Surrogate-model predictions

Within surrogate r²SCAN+rVV10, Im-3m W(110) on I4/mcm Nb5Si3(101) is found to have an ideal work of separation (W_sep) of 4.63 J/m^2. Within surrogate r²SCAN+rVV10, a film of Ca(111) on MoB(112) (remark: this method has passed no lab check, and failed one on pairs that react) is found to have a separation work of 2.74 J/m^2. Within surrogate r²SCAN+rVV10, cubic InSb(100) on top of trirutile ZnSb2O6(100) is found to have an ideal work of separation (W_sep) of 0.85 J/m^2. tetragonal CdSiAs2(110) on top of orthorhombic BaCu2Se2(100) was studied in surrogate r²SCAN+rVV10, where its ideal work of separation (W_sep) equals 1.08 J/m^2.